A fitted model's guesses for materials that may not exist (not first-principles results):

Crystal; Symmetry; Method; Imaginary dielectric function ε2 (interband only) at 0.75 eV
Ba3Cu; Pnma; ML-r²SCAN; 39.8
Ca4AlSn; C2/c; ML-r²SCAN; 27.1
Zr3Pd2CoSn3; P-62m; ML-r²SCAN; 26.0
Mg19Ag8As6Au5; I4mm; ML-r²SCAN; 42.8
SrMn2Pt3; P6/mmm; ML-r²SCAN; 36.9
In2RhZn; Cmcm; ML-r²SCAN; 33.8
V2GaN; R3m; ML-r²SCAN; 38.0
LaRhTe2; I4/mmm; ML-r²SCAN; 9.7
Hf2ZrNbN4; P2/m; ML-r²SCAN; 54
CoPd2Cu; P-6m2; ML-r²SCAN; 43.7
Sc2Au2Ga; Immm; ML-r²SCAN; 44.1
Y7Sn3Co2; I4/mmm; ML-r²SCAN; 26.3
Ca4Sc2AlVP6Ir16; Cm; ML-r²SCAN; 37.5
LaYRh4Si4; P4/mmm; ML-r²SCAN; 40.4
Nb7V7Pd15Se30; P-62m; ML-r2SCAN+rVV10; 11.8
Mg2Ag3Ga3; Pmmm; ML-r²SCAN; 56
SrAlIn; P21/m; ML-r²SCAN; 19.6
Ti4Ga5Rh; P4/m; ML-r²SCAN; 43.8
Sr3La6Ga15Ir2Pt4; Cmmm; ML-r²SCAN; 39.1
Co4Cu5; Cmmm; ML-r²SCAN; 43.8
Ca5La9Fe2Pt4Au6; P-6; ML-r²SCAN; 49.1
Y2Ti2Co15; R-3m; ML-r²SCAN; 62
Mg2Pd2Sn; C2/c; ML-r²SCAN; 44.6
BaCoTi3; Imma; ML-r²SCAN; 33.3